Output of a DFT surrogate for real and hypothetical materials:

## In(101) on MgF2(101) (rutile structure)
ML-r2SCAN+rVV10 with HSE06 band edges results
Schottky barrier height for electrons: 2.7 eV

## Pd(111) on Ca-ended CaTiO3(010) (orthorhombic perovskite structure)
ML-r2SCAN+rVV10 with HSE06 band edges results
Schottky barrier height for electrons: 1.7 eV

## Hf (0001) bonded to ZnAl2O4 (001)
ML-r2SCAN+rVV10 with HSE06 band edges results
Schottky barrier height for electrons: 1.6 eV

## Ca (111) bonded to K-terminated KMgF3 (001)
ML-r2SCAN+rVV10 with HSE06 band edges results
Schottky barrier height for electrons: 2.1 eV

## Ru(0001) on LiNbO3(11−20) (lithium niobate structure)
ML-r2SCAN+rVV10 with HSE06 band edges results
Schottky barrier height for electrons: 1.2 eV

## Sb (0001) bonded to LaScO3 (010)
ML-r2SCAN+rVV10 with HSE06 band edges results
Schottky barrier height for electrons: 2.9 eV

## Pd (001) bonded to NaF (110)
ML-r2SCAN+rVV10 with HSE06 band edges results
Schottky barrier height for electrons: 4.0 eV

## TiN(001) on In2O3(01−12) (corundum structure)
ML-r2SCAN+rVV10 with HSE06 band edges results
Schottky barrier height for electrons: -0.7 eV

## Hf (0001) bonded to MgSiN2 (010)
ML-r2SCAN+rVV10 with HSE06 band edges results
Schottky barrier height for electrons: 2.4 eV

## Ta (110) bonded to LiF (110)
ML-r2SCAN+rVV10 with HSE06 band edges results
Schottky barrier height for electrons: 4.9 eV

## In (101) bonded to KCl (110)
ML-r2SCAN+rVV10 with HSE06 band edges results
Schottky barrier height for electrons: 2.5 eV

## In(101) on SnO2-ended BaSnO3(001) (cubic perovskite structure)
ML-r2SCAN+rVV10 with HSE06 band edges results
Schottky barrier height for electrons: -0.3 eV